Learned estimates of DFT results for materials that may not exist (not simulated directly).

We ran an ML model of the study of adsorption in HSE06 (starting from r2SCAN's structures) on the (10-1) surface of TiNb2O2 (C2/c) and found that its adsorption energy of H by HSE06 is -0.93 eV. We ran an ML model of the study of adsorption in HSE06 (starting from r2SCAN's structures) on the (20-1) surface of Sr2ZnGa2 (C2/m) and found that its adsorption energy of O by HSE06 is -1.35 eV. When the (0001) surface of BaSiTeO6 (P312) is calculated with ML-RPBE, the adsorption energy of OH by RPBE is 1.78 eV. When the (011) surface of Ba3ZnGa4 (Pmmn) is calculated with ML-BEEF-vdW, on RPBE's structures, the adsorption energy of O by BEEF-vdW is -1.58 eV. We ran an ML model of the study of adsorption in HSE06+D4 (starting from r2SCAN's structures) on the (10-16) surface of ZrNi3Al2 (P-3m1) and found that its adsorption energy of H by HSE06+D4 is -1.04 eV. When the (001) surface of YRh2In5 (Immm) is calculated with ML-RPBE, the adsorption energy of NH by RPBE is -0.07 eV. When the (10-12) surface of CdPo (P63mc) is calculated with ML-BEEF-vdW, on RPBE's structures, the adsorption energy of H by BEEF-vdW is 1.14 eV. When the (112) surface of YPd7Si2 (I4/mmm) is calculated with ML-DFT-r2SCAN, the adsorption energy of O by r2SCAN is -0.32 eV.